Machine-learning estimates, not calculations

4H-SiC (P63mc), Co in place of one C atom beside a B_Si substitution by surrogate HSE06 => binding energy (positive if they attract) (B_Si(-1) + Co_C(-1) → B_Si–Co_C(-2)) 0.44 eV
zinc-blende ZnS, Br_S-N_i pair by ML-estimated HSE06 => neutral complex dissociation energy 2.78 eV
α-Al2O3, complex of an arsenic atom occupying an aluminum site and an aluminum vacancy by ML-HSE06 => fixed-charge binding energy for As_Al(+2) + v_Al(+1) → As_Al–v_Al(+3) -0.03 eV
β-Si3N4, nearest-neighbour configuration of the La_Si substitutional defect and Ta substituting for Si by ML-HSE06 => binding energy of the neutral pair 3.51 eV
monoclinic HfO2 (P21/c), complex of O at a Hf site and the O vacancy by ML-predicted HSE06 => binding energy (positive if they attract) (O_Hf(-4) + v_O(0) → O_Hf–v_O(-4)) 1.86 eV
cuprite Cu2O, Ba at a Cu site paired with a missing Cu atom by estimated HSE06 => binding energy (positive if they attract) (Ba_Cu(+1) + v_Cu(-1) → Ba_Cu–v_Cu(0)) 1.28 eV
wurtzite AlN (P63mc), Fe at an Al site next to a Si atom occupying an Al site by estimated HSE06 => binding energy with the Fermi level at mid-gap 0.1 eV
BN (F-43m), nearest-neighbour pair of In at a site normally held by B and Mn occupying one B site by ML-estimated HSE06 => fixed-charge binding energy for In_B(0) + Mn_B(+1) → In_B–Mn_B(+1) 0.3 eV
diamond cubic Si, Ga-on-Si substitution next to the Ti_Si substitutional defect by ML-HSE06 => pair binding energy (Ga_Si(-1) + Ti_Si(0) + h⁺ → Ga_Si–Ti_Si(0)) 0.41 eV
HfZrO4 (Pc), aluminum at a zirconium site paired with a lutetium atom occupying a zirconium site, an ordered alloy by ML-HSE06 => reaction energy gain for Al_Zr(0) + Lu_Zr(0) → Al_Zr–Lu_Zr(0) 1.22 eV
monoclinic ZrO2, Hf_Zr-Ni_Zr pair by ML-HSE06 => energy lowering upon pairing, Hf_Zr(0) + Ni_Zr(+1) → Hf_Zr–Ni_Zr(+1) -0.02 eV
hexagonal La2O3, Na on the La sublattice and the H interstitial on neighbouring sites by surrogate HSE06 => binding energy (positive if they attract) (between neutral defects) 4.3 eV